# ML estimates for known or invented materials (not calculations)

With ML-r²SCAN+rVV10 with HSE06 band edges, we obtain for a D022 NbGa3(001) contact on hexagonal InN(0001)A (remark: this method failed a lab check) a barrier height ΦBn of -0.6 eV. Calculations on MoAgSi2 (No. 59) with ML-r²SCAN yield an unscreened plasma frequency of 3.5 eV. With ML-r²SCAN, we obtain for AgZn2AlO4 (I-42m) a static dielectric constant ε0 of 9. With ML-RPBE, we obtain for the Hf2Zr5B4N4 (11-23) surface (No. 160) a DFT (RPBE) adsorption energy for O* of -2.5 eV.